Machine-learning estimates, not calculations

At the estimated HSE level, the (Bi_Si + Cuᵢ) complex in silicon (remark: shallow levels aren't counted) shows a (+1/+2) level relative to the valence band maximum of 0.62 eV.
At the ML-predicted HSE level, the (Ca_Ga + Fe_In) complex in monoclinic IGZO (P2/m, #10) (long-range-ordered alloy) shows a complex binding energy (positive means attraction) for Fermi energy at mid-gap of 0.12 eV.
At the ML-HSE level, the (As_N + P_N) complex in aluminum nitride (remark: shallow levels aren't counted) shows a (+1/+2) level's depth below the conduction band minimum of 4.04 eV.
According to ML-predicted HSE, Si on C's site next to interstitial C in C (Fd-3m) has a complex binding energy (positive means attraction) for Fermi energy at the valence band edge of 1.29 eV.
At the ML-r²SCAN level, Vac_Sn-mediated Be_Sn diffusion in rutile tin dioxide (q = -6) shows a migration barrier of 1.84 eV.
At the ML-predicted HSE level, the (P_N + Te_N) complex in gallium nitride (remark: shallow levels aren't counted) shows a (+1/+2) level relative to the valence band maximum of 0.54 eV.
According to ML-predicted HSE, the (Zr_Hf + Hᵢ) complex in orthorhombic hafnium oxide (Pca2₁, #29) has a complex binding energy (positive means attraction) for Zr_Hf⁰ + Hᵢ⁻¹ ⇌ (Zr_Hf-Hᵢ)⁻¹ of 0.11 eV.
According to ML-predicted HSE, the (Al_C + Sc_Si) complex in 4H-silicon carbide (remark: shallow levels aren't counted) has a (+3/+4) level relative to the valence band maximum of 0.07 eV.
According to ML-predicted HSE, As diffusing interstitially in θ-alumina (q = +1) has a migration barrier of 0.46 eV.
At the ML-estimated HSE level, the (Ge_Ga + Vac_Ga) complex in gallium arsenide shows a complex binding energy (positive means attraction) for Fermi energy at mid-gap of 0.9 eV.
According to estimated HSE, the (Ca_In + Feᵢ) complex in CuAu-I ordered GaInAs₂ (long-range-ordered alloy) has a complex binding energy (positive means attraction) for neutral pair from neutral constituents of 1.07 eV.
According to ML-predicted HSE, Vac_Se-mediated As_Se diffusion in zinc selenide (q = -1) has a migration barrier of 2.41 eV.